Neural-network predictions for real and hypothetical materials (not calculations):

* cubic niobium (110)/orthorhombic silver(III) oxide (010): ML-r2SCAN+rVV10 with HSE06 band edges (remark: this method failed a lab check) n-type SBH 0.35 eV
* perovskite HoVO3: ML-r2SCAN+U average linear thermal expansion coefficient at 300 K 7.5 ppm/K
* Ni2 Pd4 Y3 (No. 12): ML-DFT (r2SCAN) bulk modulus 111 GPa
* Ca4Al3FeCuRu5 (Immm), (110) surface: ML-DFT (r2SCAN) specific surface energy 1.30 J m⁻²
* Be2 Lu2 O7 Zr1 (No. 15): ML-DFT (r2SCAN) formation energy per atom -3.45 eV atom⁻¹
* InAlP (37.5% In)/In0.5Al0.375Ga0.125P heterostructure (substrate: GaP(001)): ML-HSE06 + spin-orbit coupling (remark: this method failed a lab check) band offset CBM(In0.5Al0.375Ga0.125P) − CBM(In0.375Al0.625P) 0.10 eV
* Ga (No. 229), platinum dissolved at low concentration: ML-DFT (r2SCAN) ΔH_sol (elemental solute reference) -1.21 eV
* amorphous Fe71B24Nb5: ML-DFT (r2SCAN) (remark: a learned potential made the glass; the modulus is about 15% above a fully relaxed glass's) Young's modulus E 184 GPa